Surrogate-model predictions

| crystal | method | remark | result |
|---|---|---|---|
| LiTl(100) [Pm-3m]/MoP(10-11) [P-6m2] stack | surrogate r2SCAN+rVV10 | - | work per unit area to separate the interface into two free surfaces 2.03 J m⁻² |
| Fm-3m ThN(111) on I4/mcm SrS2(001) | surrogate r2SCAN+rVV10 | this method failed a lab check: work of separation | work per unit area to separate the interface into two free surfaces 3.15 J m⁻² |
| P63/mmc Ti2InN(0001) on C2/c GdNbO4(110) | surrogate r2SCAN+rVV10 | this method failed a lab check: work of separation | work per unit area to separate the interface into two free surfaces 2.23 J m⁻² |
| Ni3Si(111) [Pm-3m]/TiSi2(010) [Fddd] stack | surrogate r2SCAN+rVV10 | - | work per unit area to separate the interface into two free surfaces 3.66 J m⁻² |
| Fm-3m HfO2(110) on P3121 Te(10-10) | surrogate r2SCAN+rVV10 | - | work per unit area to separate the interface into two free surfaces 0.51 J m⁻² |
| HfIr3(100) [Pm-3m]/Ag(111) [Fm-3m] stack | surrogate r2SCAN+rVV10 | - | work per unit area to separate the interface into two free surfaces 3.29 J m⁻² |
| Pbcn V2C(010) on Fm-3m Li2O(111) | surrogate r2SCAN+rVV10 | this method failed a lab check: work of separation | work per unit area to separate the interface into two free surfaces 1.49 J m⁻² |
| P4/mmm FePd(001) on Pnma PtSi(101) | surrogate r2SCAN+rVV10 | - | work per unit area to separate the interface into two free surfaces 3.56 J m⁻² |
| Ni3Si(110) [Pm-3m]/NiB(110) [Cmcm] stack | surrogate r2SCAN+rVV10 | - | work per unit area to separate the interface into two free surfaces 4.99 J m⁻² |
| Fm-3m Pd(111) on P63/mcm Hf5Al3N(10-10) | surrogate r2SCAN+rVV10 | - | work per unit area to separate the interface into two free surfaces 4.82 J m⁻² |
| YPt2(111) [Fd-3m]/Zr(10-10) [P63/mmc] stack | surrogate r2SCAN+rVV10 | - | work per unit area to separate the interface into two free surfaces 4.38 J m⁻² |
| W2B(001) [I4/mcm]/CoAsS(010) [Pca21] stack | surrogate r2SCAN+rVV10 | this method failed a lab check: work of separation | work per unit area to separate the interface into two free surfaces 3.7 J m⁻² |
| Rh2O3(001) [Pbcn]/CdS(110) [F-43m] stack | surrogate r2SCAN+rVV10 | - | work per unit area to separate the interface into two free surfaces 1.13 J m⁻² |
| AcOCl(001) [P4/nmm]/SrF2(110) [Fm-3m] stack | surrogate r2SCAN+rVV10 | - | work per unit area to separate the interface into two free surfaces 0.46 J m⁻² |
| NbIr(100) [P4/mmm]/YSi2(103) [I41/amd] stack | surrogate r2SCAN+rVV10 | - | work per unit area to separate the interface into two free surfaces 4.28 J m⁻² |
| TiAl3(001) [I4/mmm]/CaZnF4(101) [I41/a] stack | surrogate r2SCAN+rVV10 | this method failed a lab check: work of separation | work per unit area to separate the interface into two free surfaces 1.58 J m⁻² |
| P-3m1 Cs2PtC2(10-10) on F-43m CdS(110) | surrogate r2SCAN+rVV10 | - | work per unit area to separate the interface into two free surfaces 0.36 J m⁻² |
| RuAl(110) bonded to HfGeO4(112) | surrogate r2SCAN+rVV10 | this method failed a lab check: a work of adhesion's change between two substrates | reversible work per unit area to separate the interface into two free surfaces 2.23 J m⁻² |
| GaP(100) [F-43m]/ZnGeAs2(100) [I-42d] stack | surrogate r2SCAN+rVV10 | - | work per unit area to separate the interface into two free surfaces 2.46 J m⁻² |
| CuSe2(010) [Pnnm]/RuAl(100) [Pm-3m] stack | surrogate r2SCAN+rVV10 | - | work per unit area to separate the interface into two free surfaces 3.78 J m⁻² |
| FeAl6(111) [Cmcm]/Li(100) [Im-3m] stack | surrogate r2SCAN+rVV10 | - | work per unit area to separate the interface into two free surfaces 1.72 J m⁻² |
| BaMgF4(010) [Cmc21]/KZnF3(110) [Pm-3m] stack | surrogate r2SCAN+rVV10 | - | work per unit area to separate the interface into two free surfaces 0.69 J m⁻² |
| CuS2(100) [Pa-3]/CoPt(001) [P4/mmm] stack | surrogate r2SCAN+rVV10 | - | work per unit area to separate the interface into two free surfaces 2.84 J m⁻² |
| NbAu2(11-20) [P6/mmm]/ZrGeTe4(010) [Cmc21] stack | surrogate r2SCAN+rVV10 | this method failed a lab check: work of separation | work per unit area to separate the interface into two free surfaces 1.16 J m⁻² |
| TiSi2(021) [Cmcm]/Li2Se(111) [Fm-3m] stack | surrogate r2SCAN+rVV10 | this method failed a lab check: work of separation | work per unit area to separate the interface into two free surfaces 0.44 J m⁻² |
| Co(0001) [P63/mmc]/ScPt(110) [Pm-3m] stack | surrogate r2SCAN+rVV10 | - | work per unit area to separate the interface into two free surfaces 3.26 J m⁻² |
| Ni(001) bonded to Mo-terminated SrMoO3(001) | surrogate r2SCAN+rVV10 | this method has passed no lab check, and failed one on pairs that react | reversible work per unit area to separate the interface into two free surfaces 2.75 J m⁻² |
| 4H SiC(10-10)/Fe2O3(10-11) [R-3c] stack | surrogate r2SCAN+rVV10 | - | work per unit area to separate the interface into two free surfaces 2.65 J m⁻² |
| ScB12(111) [Fm-3m]/TiRe(110) [Pm-3m] stack | surrogate r2SCAN+rVV10 | - | work per unit area to separate the interface into two free surfaces 6.56 J m⁻² |
| Ni3Sn4(20-1) [C2/m]/TaSi2(10-11) [P6422] stack | surrogate r2SCAN+rVV10 | - | work per unit area to separate the interface into two free surfaces 2.62 J m⁻² |
| Y(0001) bonded to NaTaO3(010) | surrogate r2SCAN+rVV10 | this method failed a lab check: a work of adhesion's change between two substrates | reversible work per unit area to separate the interface into two free surfaces 1.25 J m⁻² |
| Ge(111) [Fd-3m]/Ag2SeO4(011) [Fddd] stack | surrogate r2SCAN+rVV10 | - | work per unit area to separate the interface into two free surfaces 1.07 J m⁻² |